ML-r²SCAN+rVV10 predicts that amorphous Ge₃₆.₉Si₁.₅O₃₀.₈N₃₀.₈ (remark: a learned potential made the glass) has a density of 4.47 g/cm³. ML-DFT (r2SCAN) predicts that nickel-iron-gallium-boron glass (36 at.% Ni, 25 at.% Fe, 11 at.% Ga and 28 at.% B) (remark: a learned potential made the glass) has a density of 7.68 g/cm³. ML-r²SCAN+rVV10 predicts that amorphous S87Sn13 oxide (remark: a learned potential made the glass) has a density of 3.21 g/cm³. ML-r²SCAN+rVV10 gives amorphous (Y₀.₅₇B₀.₃₇Al₀.₀₆)₂O₃ (remark: a learned potential made the glass) a density of 4.27 g/cm³. ML-r²SCAN+rVV10 predicts that amorphous Al47Si45Li8 oxide (remark: a learned potential made the glass) has a density of 2.57 g/cm³. ML-r²SCAN+rVV10 predicts that amorphous Fe61Hf31Zr8 oxide (remark: a learned potential made the glass) has a density of 6.91 g/cm³. ML-r²SCAN+rVV10 gives amorphous N78Ge22 oxide (remark: a learned potential made the glass) a density of 3.40 g/cm³. ML-r²SCAN+rVV10 predicts that amorphous Si-Al-Na-O (cation ratio Si:Al:Na = 51:34:15) (remark: a learned potential made the glass) has a density of 2.42 g/cm³. ML-DFT (r2SCAN) gives amorphous Co65Zr35 (remark: a learned potential made the glass) a density of 7.91 g/cm³. ML-r²SCAN+rVV10 predicts that amorphous Si-B-Al-O-N (cation ratio Si:B:Al = 79:11:10, N/(N+O) = 0.15) (remark: a learned potential made the glass) has a density of 2.34 g/cm³. ML-r²SCAN+rVV10 predicts that amorphous Ti₃₁.₇Hf₆.₅O₃₂.₈N₂₉.₁ (remark: a learned potential made the glass) has a density of 5.30 g/cm³. ML-r²SCAN+rVV10 gives amorphous germanium-arsenic-selenium-sulfur (20 at.% Ge, 26 at.% As, 28 at.% Se and 26 at.% S) (remark: a learned potential made the glass) a density of 3.81 g/cm³. ML-r²SCAN+rVV10 gives amorphous Ca-Ta-Hf-O (cation ratio Ca:Ta:Hf = 60:34:6) (remark: a learned potential made the glass) a density of 5.51 g/cm³. ML-r²SCAN+rVV10 predicts that amorphous Te-Na-O (cation ratio Te:Na = 53:47) (remark: a learned potential made the glass) has a density of 4.59 g/cm³. ML-r²SCAN+rVV10 gives amorphous Lu48Al29Si12Hf11 oxide (remark: a learned potential made the glass) a density of 6.97 g/cm³. ML-r²SCAN+rVV10 gives amorphous Ge-Ga-In-O (cation ratio Ge:Ga:In = 50:39:11) (remark: a learned potential made the glass) a density of 4.83 g/cm³.